ML estimates for known or invented materials (not simulated directly)

According to ML-DD-r2SCANH with spin-orbit coupling, CuInHfS3 (Cmcm) has a predicted energy gap of 1.32 eV. According to ML-HSE06 hybrid DFT, Ca2Nb2O7 (P-31m) has a predicted energy gap of 6.07 eV. At the ML-HSE06 hybrid DFT level, Ba3Ca4O7 (C2/m) shows a predicted energy gap of 3.96 eV. At the ML-GW (G₀W₀@r2SCAN) level, CsGaHP3O10 (C2) shows a predicted energy gap of 8.70 eV. According to ML-HSE06 hybrid DFT, YAu4P2F (Pmmn) has a predicted energy gap of 0.00 eV. According to ML-HSE06 hybrid DFT, Ba2Cr3IrB12 (Pmm2) has a predicted energy gap of 0.00 eV. At the ML-GW (G₀W₀@r2SCAN) level, Ba3Co3Te2WO15 (P-3) shows a predicted energy gap of 2.62 eV. At the ML-HSE06 hybrid DFT level, CuBa2Te4 (Fd-3m) shows a predicted energy gap of 0.00 eV. According to ML-DD-r2SCANH, ErMo(CN)8·4H2O (P4/nmm) (remark: 4f levels left out) has a predicted energy gap of 4.24 eV. According to ML-HSE06 hybrid DFT, Tl3La3CeS8 (R-3m) has a predicted energy gap of 1.63 eV. According to ML-HSE06 hybrid DFT, AsP3Te6 (R3c) has a predicted energy gap of 1.07 eV. According to ML-HSE06 hybrid DFT, Ba10Fe10O29 (Pmmm) has a predicted energy gap of 0.00 eV. According to ML-HSE06 hybrid DFT, Ca3(BO3)2 (Pnnm) has a predicted energy gap of 6.27 eV. At the ML-HSE06 hybrid DFT level, Zn15ZrO16 (Cm) shows a predicted energy gap of 0.08 eV. At the ML-HSE06 hybrid DFT level, Al8InAg16B7S32 (I-4) shows a predicted energy gap of 2.93 eV. At the ML-HSE06 hybrid DFT level, MnRhPaO6 (C2/c) shows a predicted energy gap of 1.49 eV. At the ML-HSE06 hybrid DFT level, Rb5TiGe2Br6F7 (C2/m) shows a predicted energy gap of 2.48 eV. At the ML-HSE06 hybrid DFT level, CrNb4V2SiO20 (R-3m) shows a predicted energy gap of 2.75 eV. According to ML-HSE06 hybrid DFT, AgTaMoS4 (Cmcm) has a predicted energy gap of 0.80 eV. At the ML-HSE06 hybrid DFT level, SrGe2O4 (I4_1md) shows a predicted energy gap of 4.13 eV. According to ML-HSE06 hybrid DFT, Ca2B2O5 (P-1) has a predicted energy gap of 6.53 eV. At the ML-HSE06 hybrid DFT level, Na4Ca4Ir3RhO12 (C2/m) shows a predicted energy gap of 2.61 eV. According to ML-HSE06 hybrid DFT, Ba2PdBiP (P2_1/m) has a predicted energy gap of 0.00 eV. According to ML-HSE06 hybrid DFT, W2NiPt3 (Pmma) has a predicted energy gap of 0.00 eV. At the ML-DD-r2SCANH level, La2SmHgMo3O14 (P212121) (remark: 4f levels left out) shows a predicted energy gap of 4.16 eV. According to ML-evGW0, Na2GdLuMo4O16 (P1) has a predicted energy gap of 5.79 eV. At the ML model of an optimally tuned hybrid with spin-orbit coupling level, Li4Cu2BiAsS8 (C2/m) shows a predicted energy gap of 1.55 eV. At the ML-HSE06 hybrid DFT level, Cd3ZnSn4As8 (P-4) shows a predicted energy gap of 0.40 eV. According to ML-HSE06 hybrid DFT, NaGaHf2O6 (Pmn21) has a predicted energy gap of 5.62 eV. According to ML-HSE06 hybrid DFT, C4H22Cl3O10Pr (P-1) (remark: 4f levels left out) has a predicted energy gap of 6.76 eV. According to ML-HSE06 hybrid DFT, K8C2S5N6O15 (P-1) has a predicted energy gap of 6.13 eV. At the ML-HSE06 hybrid DFT level, Ba2Mo2F11 (P3_2) shows a predicted energy gap of 1.89 eV.